## amorphous SiO2/HfO2 with a mixed-oxide dipole layer (75% Li, 25% In)
ML-r2SCAN results
remark: a learned potential made the glass; this method failed a lab check; the HfO2 is largely crystalline
threshold shift: -0.76 V

## melt-quenched amorphous zirconium-cobalt-phosphorus (69 at.% Zr, 17 at.% Co and 14 at.% P)
ML-r2SCAN results
remark: a learned potential made the glass
density: 6.7 g/cm³

## Bi(0001)/B-terminated VB2(0001)
ML-r2SCAN+rVV10 results
remark: this method failed a lab check
work of separation: 1.0 J/m²

## Zr3FeCo8 in P-31m, No. 162
ML-r2SCAN results
plasma frequency: 2.6 eV